Surrogate-model predictions for real and hypothetical materials (not simulated directly):

When a β-Al1.5Ga0.5O3/β-Al0.75Ga1.25O3 heterostructure on a (001) β-Ga2O3 substrate is calculated with an ML model of a dielectric-dependent hybrid+SOC (remark: this method failed a lab check), the barrier height for electrons going from β-Al1.5Ga0.5O3 to β-Al0.75Ga1.25O3 is -0.6 eV.
When a SrZr0.25Ge0.75O3/BiAl0.25Sc0.75O3 heterostructure on a (001) SrTiO3 substrate is calculated with an ML model of a dielectric-dependent hybrid+SOC (remark: this method failed a lab check), the barrier height for electrons going from SrZr0.25Ge0.75O3 to BiAl0.25Sc0.75O3 is -0.2 eV.
We ran an ML model of a dielectric-dependent hybrid+SOC on Sr0.5Ca0.5TiO3/LaScO3 on Ba0.5Sr0.5ZrO3(001) (remark: this method failed a lab check) and found that its barrier height for electrons going from Sr0.5Ca0.5TiO3 to LaScO3 is 2.4 eV.
We ran an ML model of a dielectric-dependent hybrid+SOC on a SrSnO3/PbHf0.75Ti0.25O3 heterostructure on a (001) Sr0.5Ba0.5HfO3 substrate (remark: this method failed a lab check) and found that its barrier height for electrons going from SrSnO3 to PbHf0.75Ti0.25O3 is 0.7 eV.
When a β-Al0.5In0.25Ga1.25O3/β-AlIn0.25Ga0.75O3 heterostructure on a (−201) β-Al1.25Ga0.75O3 substrate is calculated with an ML model of a dielectric-dependent hybrid+SOC (remark: this method failed a lab check), the barrier height for electrons going from β-Al0.5In0.25Ga1.25O3 to β-AlIn0.25Ga0.75O3 is 0.4 eV.
We ran an ML model of a dielectric-dependent hybrid+SOC on a K0.5Na0.5NbO3/LaAl0.75In0.25O3 heterostructure on a (001) GdScO3 substrate (remark: this method failed a lab check) and found that its barrier height for electrons going from K0.5Na0.5NbO3 to LaAl0.75In0.25O3 is 3.1 eV.
We ran an ML model of a dielectric-dependent hybrid+SOC on a BaZr0.75Ti0.25O3/NaSbO3 heterostructure on a (001) AgTaO3 substrate (remark: this method failed a lab check) and found that its barrier height for electrons going from BaZr0.75Ti0.25O3 to NaSbO3 is -1.9 eV.
When CaSn0.25Ti0.75O3/Sr0.5Pb0.5Hf0.25Ti0.75O3 on LaScO3(001) is calculated with an ML model of a dielectric-dependent hybrid+SOC (remark: this method failed a lab check), the barrier height for electrons going from CaSn0.25Ti0.75O3 to Sr0.5Pb0.5Hf0.25Ti0.75O3 is -0.2 eV.
When a β-Al0.25Ga1.75O3/β-Al1.25In0.25Ga0.5O3 heterostructure on a (001) β-AlIn0.5Ga0.5O3 substrate is calculated with an ML model of a dielectric-dependent hybrid+SOC (remark: this method failed a lab check), the barrier height for electrons going from β-Al0.25Ga1.75O3 to β-Al1.25In0.25Ga0.5O3 is 0.5 eV.
We ran an ML model of a dielectric-dependent hybrid+SOC on a Ba0.5Pb0.5ZrO3/PbHfO3 heterostructure on a (001) KTaO3 substrate (remark: this method failed a lab check) and found that its barrier height for electrons going from Ba0.5Pb0.5ZrO3 to PbHfO3 is -0.9 eV.
When a K0.5Ag0.5NbO3/KTa0.5Nb0.5O3 heterostructure on a (001) PrScO3 substrate is calculated with an ML model of a dielectric-dependent hybrid+SOC (remark: this method failed a lab check), the barrier height for electrons going from K0.5Ag0.5NbO3 to KTa0.5Nb0.5O3 is 0.2 eV.
When a K0.5Na0.5NbO3/K0.5Ag0.5Nb0.75Sb0.25O3 heterostructure on a (001) K0.5Na0.5TaO3 substrate is calculated with an ML model of a dielectric-dependent hybrid+SOC (remark: this method failed a lab check), the barrier height for electrons going from K0.5Na0.5NbO3 to K0.5Ag0.5Nb0.75Sb0.25O3 is 0.0 eV.
We ran an ML model of a dielectric-dependent hybrid+SOC on SrHf0.5Ti0.5O3/K0.5Ag0.5SbO3 on PrScO3(001) (remark: this method failed a lab check) and found that its barrier height for electrons going from SrHf0.5Ti0.5O3 to K0.5Ag0.5SbO3 is -2.9 eV.
When a β-Al0.25Ga1.75O3/β-Lu2O3 heterostructure on a (−201) β-Ga2O3 substrate is calculated with an ML model of a dielectric-dependent hybrid+SOC (remark: this method failed a lab check), the barrier height for electrons going from β-Al0.25Ga1.75O3 to β-Lu2O3 is 1.7 eV.
When a Ca0.5Pb0.5SnO3/KTaO3 heterostructure on a (001) NaTaO3 substrate is calculated with an ML model of a dielectric-dependent hybrid+SOC (remark: this method failed a lab check), the barrier height for electrons going from Ca0.5Pb0.5SnO3 to KTaO3 is -0.7 eV.
We ran an ML model of a dielectric-dependent hybrid+SOC on β-Ga2O3/β-AlGaO3 on β-Al0.75In0.5Ga0.75O3(010) (remark: this method failed a lab check) and found that its barrier height for electrons going from β-Ga2O3 to β-AlGaO3 is 1.0 eV.
We ran an ML model of a dielectric-dependent hybrid+SOC on PbTiO3/BaZr0.5Ge0.5O3 on KSbO3(001) (remark: this method failed a lab check) and found that its barrier height for electrons going from PbTiO3 to BaZr0.5Ge0.5O3 is 2.4 eV.
When a Sr0.5Pb0.5Zr0.25Ge0.75O3/PbTiO3 heterostructure on a (001) LSAT substrate is calculated with an ML model of a dielectric-dependent hybrid+SOC (remark: this method failed a lab check), the barrier height for electrons going from Sr0.5Pb0.5Zr0.25Ge0.75O3 to PbTiO3 is -1.0 eV.
We ran an ML model of a dielectric-dependent hybrid+SOC on SrSn0.75Ge0.25O3/LaGa0.75In0.25O3 on NaNbO3(001) (remark: this method failed a lab check) and found that its barrier height for electrons going from SrSn0.75Ge0.25O3 to LaGa0.75In0.25O3 is 1.9 eV.
When an AgSbO3/K0.5Ag0.5TaO3 heterostructure on a (001) SrTiO3 substrate is calculated with an ML model of a dielectric-dependent hybrid+SOC (remark: this method failed a lab check), the barrier height for electrons going from AgSbO3 to K0.5Ag0.5TaO3 is 2.1 eV.
We ran an ML model of a dielectric-dependent hybrid+SOC on a β-Al1.5In0.5O3/β-Al0.25In0.25Ga1.5O3 heterostructure on a (010) β-Al0.5In0.25Ga1.25O3 substrate (remark: this method failed a lab check) and found that its barrier height for electrons going from β-Al1.5In0.5O3 to β-Al0.25In0.25Ga1.5O3 is -0.8 eV.
We ran an ML model of a dielectric-dependent hybrid+SOC on a β-Al1.5In0.5O3/β-Al0.5In0.25Ga1.25O3 heterostructure on a (−201) β-Al0.25In0.25Ga1.5O3 substrate (remark: this method failed a lab check) and found that its barrier height for electrons going from β-Al1.5In0.5O3 to β-Al0.5In0.25Ga1.25O3 is -0.7 eV.
We ran an ML model of a dielectric-dependent hybrid+SOC on a β-Al0.75In0.5Ga0.75O3/β-Al1.25In0.25Ga0.5O3 heterostructure on a (001) β-Al1.25Ga0.75O3 substrate (remark: this method failed a lab check) and found that its barrier height for electrons going from β-Al0.75In0.5Ga0.75O3 to β-Al1.25In0.25Ga0.5O3 is 0.7 eV.
When Sr0.5Pb0.5HfO3/LaGa0.25Sc0.75O3 on PbHf0.25Sn0.75O3(001) is calculated with an ML model of a dielectric-dependent hybrid+SOC (remark: this method failed a lab check), the barrier height for electrons going from Sr0.5Pb0.5HfO3 to LaGa0.25Sc0.75O3 is 1.2 eV.
When a La0.5Y0.5Al0.5Sc0.5O3/AgTa0.5Nb0.5O3 heterostructure on a (001) La0.5Y0.5Al0.5Sc0.5O3 substrate is calculated with an ML model of a dielectric-dependent hybrid+SOC (remark: this method failed a lab check), the barrier height for electrons going from La0.5Y0.5Al0.5Sc0.5O3 to AgTa0.5Nb0.5O3 is -3.1 eV.
We ran an ML model of a dielectric-dependent hybrid+SOC on a β-Al1.5In0.5O3/β-Al1.25Ga0.75O3 heterostructure on a (010) β-Ga2O3 substrate (remark: this method failed a lab check) and found that its barrier height for electrons going from β-Al1.5In0.5O3 to β-Al1.25Ga0.75O3 is 0.5 eV.
When PbZrO3/SrHfO3 on SrHf0.5Ti0.5O3(001) is calculated with an ML model of a dielectric-dependent hybrid+SOC (remark: this method failed a lab check), the barrier height for electrons going from PbZrO3 to SrHfO3 is 1.8 eV.
We ran an ML model of a dielectric-dependent hybrid+SOC on an AgNbO3/PbHf0.75Ti0.25O3 heterostructure on a (001) SrTiO3 substrate (remark: this method failed a lab check) and found that its barrier height for electrons going from AgNbO3 to PbHf0.75Ti0.25O3 is 1.0 eV.
We ran an ML model of a dielectric-dependent hybrid+SOC on a CaTiO3/CaSnO3 heterostructure on a (001) SrSnO3 substrate (remark: this method failed a lab check) and found that its barrier height for electrons going from CaTiO3 to CaSnO3 is 0.1 eV.
When a β-Al0.25In0.25Ga1.5O3/β-Al1.25Ga0.75O3 heterostructure on a (010) β-AlIn0.5Ga0.5O3 substrate is calculated with an ML model of a dielectric-dependent hybrid+SOC (remark: this method failed a lab check), the barrier height for electrons going from β-Al0.25In0.25Ga1.5O3 to β-Al1.25Ga0.75O3 is 1.2 eV.
When a β-AlGaO3/β-Al0.5In0.5GaO3 heterostructure on a (010) β-Al0.25Ga1.75O3 substrate is calculated with an ML model of a dielectric-dependent hybrid+SOC (remark: this method failed a lab check), the barrier height for electrons going from β-AlGaO3 to β-Al0.5In0.5GaO3 is -1.3 eV.
We ran an ML model of a dielectric-dependent hybrid+SOC on AgTaO3/LaAl0.5Sc0.5O3 on SrTiO3(001) (remark: this method failed a lab check) and found that its barrier height for electrons going from AgTaO3 to LaAl0.5Sc0.5O3 is 2.4 eV.